Estimated by a model fitted to DFT

the TiH2(101) (I4/mmm)/Fe3Al2Si3(001) (P-1) interface was studied in estimated r2SCAN+rVV10 (remark: this method failed a lab check: work of separation), where its work of separation equals 2.52 J/m². Within estimated r2SCAN+rVV10, the Ar(110) (Fm-3m)/TlI(001) (Cmcm) interface is found to have a work of separation of 0.12 J/m². the V(111) (Im-3m)/TiSi2(021) (Cmcm) interface was studied in estimated r2SCAN+rVV10, where its work of separation equals 4.48 J/m². the HoNiSb(110) (F-43m)/CuInO2(01-12) (R-3m) interface was studied in estimated r2SCAN+rVV10, where its work of separation equals 1.87 J/m². the Hf2Te(001) (C2/m)/HfB2(10-11) (P6/mmm) interface was studied in estimated r2SCAN+rVV10, where its work of separation equals 1.89 J/m². Within estimated r2SCAN+rVV10, the Cu3TaTe4(100) (P-43m)/CsBr(100) (Pm-3m) interface is found to have a work of separation of 0.42 J/m². Within estimated r2SCAN+rVV10, Pmmn Ag3Sn(100) on R-3 MnTiO3(0001) (remark: this method failed a lab check: work of separation) is found to have a work of separation of 0.92 J/m². the CoSn2(110) (I4/mcm)/ZnO2H2(001) (P212121) interface was studied in estimated r2SCAN+rVV10 (remark: this method failed a lab check: work of separation), where its work of separation equals 0.91 J/m². Fm-3m Th(111) on I41/amd YPO4(100) was studied in estimated r2SCAN+rVV10 (remark: this method failed a lab check: work of separation), where its work of separation equals 1.2 J/m². Within estimated r2SCAN+rVV10, Pm-3m YAg(111) on P4/mmm TaRu(110) is found to have a work of separation of 3.15 J/m². Within estimated r2SCAN+rVV10, the Bi3Se4(0001) (R-3m)/ZrSi(001) (Cmcm) interface is found to have a work of separation of 1.65 J/m². the TaNi3(100) (Pmmn)/Ag(110) (Fm-3m) interface was studied in estimated r2SCAN+rVV10, where its work of separation equals 2.81 J/m². the Pt(111) (Fm-3m)/HfW2(110) (Fd-3m) interface was studied in estimated r2SCAN+rVV10, where its work of separation equals 6.34 J/m². Within estimated r2SCAN+rVV10, the AgGaSe2(101) (I-42d)/Cu2O(110) (Pn-3m) interface is found to have a work of separation of 1.01 J/m². Within estimated r2SCAN+rVV10, the TiC(100) (Fm-3m)/Ir3Ge7(100) (Im-3m) interface is found to have a work of separation of 2 J/m². Within estimated r2SCAN+rVV10, the TaN(10-11) (P-62m)/Ti5Te4(110) (I4/m) interface is found to have a work of separation of 1.45 J/m².